Estimates from a network trained on simulations for known or invented materials (not first-principles results)

At the ML-r2SCAN+rVV10 level, monolayer SnO on CoSi2(110) shows a work of separation without relaxation of 1.4 J/m².
At the ML-r2SCAN+rVV10 level, the Ni(100)/1L ZrS₂ junction shows a work of separation without relaxation of 2.1 J/m².
According to ML-r2SCAN+rVV10, monolayer PtTe2 on PdBi2 has a work of separation without relaxation of 0.5 J/m².
According to ML-r2SCAN+rVV10, monolayer WSSe (S side down) on TiTe2 has a work of separation without relaxation of 0.3 J/m².
At the ML-r2SCAN+rVV10 level, the Nb₂CS₂/1L h-BN junction shows a work of separation without relaxation of 0.3 J/m².
At the ML-r2SCAN+rVV10 level, the Hf(10-10)/1L phosphorene junction shows a work of separation without relaxation of 5.7 J/m².
According to ML-r2SCAN+rVV10, the NbN(100)/1L PbI₂ junction has a work of separation without relaxation of 1.0 J/m².
According to ML-r2SCAN+rVV10, the VN(100)/1L PdS₂ junction has a work of separation without relaxation of 0.8 J/m².
According to ML-r2SCAN+rVV10, monolayer arsenene on Bi(0001) has a work of separation without relaxation of 0.3 J/m².
At the ML-r2SCAN+rVV10 level, monolayer PtTe2 on NbN(100) shows a work of separation without relaxation of 1.3 J/m².
At the ML-r2SCAN+rVV10 level, the Sn(100)/1L PdS₂ junction shows a work of separation without relaxation of 0.4 J/m².
At the ML-r2SCAN+rVV10 level, the As(01-12)/1L BiOI junction shows a work of separation without relaxation of 0.3 J/m².
At the ML-r2SCAN+rVV10 level, the Sn(100)/1L SnSe junction shows a work of separation without relaxation of 0.6 J/m².
At the ML-r2SCAN+rVV10 level, monolayer MoSSe (Se side down) on Sb(01-12) shows a work of separation without relaxation of 0.4 J/m².
According to ML-r2SCAN+rVV10, monolayer Bi2Te3 on Y(0001) has a work of separation without relaxation of 3.5 J/m².
At the ML-r2SCAN+rVV10 level, monolayer HfSe2 on Ti(10-11) shows a work of separation without relaxation of 2.4 J/m².
At the ML-r2SCAN+rVV10 level, the Ru(11-20)/1L WSSe (S side down) junction shows a work of separation without relaxation of 1.8 J/m².
According to ML-r2SCAN+rVV10, the As(0001)/1L TiS₃ junction has a work of separation without relaxation of 0.3 J/m².
At the ML-r2SCAN+rVV10 level, the Cd(0001)/1L BiOCl junction shows a work of separation without relaxation of 0.3 J/m².
According to ML-r2SCAN+rVV10, the VSe₂/1L ZrS₃ junction has a work of separation without relaxation of 0.3 J/m².
At the ML-r2SCAN+rVV10 level, monolayer α-In2Se3 (octahedral In down) on Re(0001) shows a work of separation without relaxation of 2.9 J/m².
According to ML-r2SCAN+rVV10, the ZrSiSe/1L TiS₃ junction has a work of separation without relaxation of 0.3 J/m².
At the ML-r2SCAN+rVV10 level, the ZrSiS/1L ZrNCl junction shows a work of separation without relaxation of 0.2 J/m².
At the ML-r2SCAN+rVV10 level, the Hf(10-10)/1L WSe₂ junction shows a work of separation without relaxation of 1.7 J/m².